# Learned estimates of DFT results for real and hypothetical materials (not simulated directly)

## Ti$_4$Co$_4$Pt$_4$GeSi$_3$ (No. 99)
ML-r²SCAN results
density of states at the Fermi level: 0.34 per eV per atom

## KGaO$_2$ (100) surface (No. 33)
ML-r²SCAN results
mean of the two principal surface stresses (tension positive): -0.1 N/m